# Predictions of a model fitted to DFT (not calculations)

Calculations on the Al0.125Ga0.875As0.375Sb0.625/Zn0.8125Mg0.1875S0.25Te0.75 heterojunction, coherently strained to (001)-oriented InP with ML-HSE06+SOC (remark: this method failed a lab check) yield a hole barrier from the first layer into the second of 0.8 eV. With ML-HSE06+SOC, we obtain for the MgSTe (81.25% Te)/HgCdTe (25% Hg) heterojunction, coherently strained to (001)-oriented CdTe (remark: this method failed a lab check) a hole barrier from the first layer into the second of -0.7 eV. With ML-HSE06+SOC, we obtain for the InGaAs (25% In)/In0.1875Ga0.8125As0.75P0.25 heterojunction, coherently strained to (001)-oriented In0.875Al0.125P (remark: this method failed a lab check) a hole barrier from the first layer into the second of 0.0 eV. With ML-HSE06+SOC, we obtain for the InGaP (50% In)/AlGaAs (18.75% Al) heterojunction, coherently strained to (110)-oriented GaAs (remark: this method failed a lab check) a hole barrier from the first layer into the second of -0.4 eV. With ML-HSE06+SOC, we obtain for the In0.875Ga0.125As0.5625Sb0.4375/AlGaSb (12.5% Al) heterojunction, coherently strained to (001)-oriented InAs (remark: this method failed a lab check) a hole barrier from the first layer into the second of -0.1 eV. With ML-HSE06+SOC, we obtain for the germanium/Si0.3125As0.6875 heterojunction, coherently strained to (001)-oriented Si0.75Ge0.25 (remark: this method failed a lab check) a hole barrier from the first layer into the second of 0.9 eV. With ML-HSE06+SOC, we obtain for Al0.6875Ga0.3125As/GaAs on In0.3125Al0.6875P(110) (remark: this method failed a lab check) a hole barrier from the first layer into the second of -0.4 eV. With ML-HSE06+SOC, we obtain for the ZnSTe (68.75% Te)/SiGe (87.5% Ge) heterojunction, coherently strained to (001)-oriented InP (remark: this method failed a lab check) a hole barrier from the first layer into the second of -0.9 eV. With ML-HSE06+SOC, we obtain for the In0.5Al0.5As0.9375P0.0625/Al0.3125Ga0.6875As0.625Sb0.375 heterojunction, coherently strained to (001)-oriented InP (remark: this method failed a lab check) a hole barrier from the first layer into the second of -0.5 eV. Calculations on the InGaAs (25% In)/In0.0625Ga0.9375As0.4375Sb0.5625 heterojunction, coherently strained to (001)-oriented GaAs with ML-HSE06+SOC (remark: this method failed a lab check) yield a hole barrier from the first layer into the second of -0.6 eV. Calculations on In0.5Ga0.5As/Zn0.5625Cd0.3125Mg0.125S0.3125Se0.6875 on InP(001) with ML-HSE06+SOC (remark: this method failed a lab check) yield a hole barrier from the first layer into the second of 1.0 eV. Calculations on the GaAsSb (43.75% Sb)/In0.5Al0.25Ga0.25As heterojunction, coherently strained to (001)-oriented AlP with ML-HSE06+SOC (remark: this method failed a lab check) yield a hole barrier from the first layer into the second of 0.6 eV. With ML-HSE06+SOC, we obtain for the In0.4375Ga0.5625As0.4375Sb0.5625/In0.3125Al0.6875As0.5Sb0.5 heterojunction, coherently strained to (001)-oriented InP (remark: this method failed a lab check) a hole barrier from the first layer into the second of 0.4 eV. Calculations on the AlGaN (81.25% Al)/aluminum antimonide heterojunction, coherently strained to (10−10)-oriented ZnO with ML-HSE06+SOC (remark: this method failed a lab check) yield a hole barrier from the first layer into the second of -1.9 eV. Calculations on the gallium arsenide/gallium antimonide heterojunction, coherently strained to (001)-oriented GaSb with ML-HSE06+SOC (remark: this method failed a lab check) yield a hole barrier from the first layer into the second of -0.2 eV. Calculations on the In0.9375Al0.0625As0.5P0.5/In0.1875Al0.8125P0.6875Sb0.3125 heterojunction, coherently strained to (110)-oriented CdSe0.75Te0.25 with ML-HSE06+SOC (remark: this method failed a lab check) yield a hole barrier from the first layer into the second of -0.2 eV.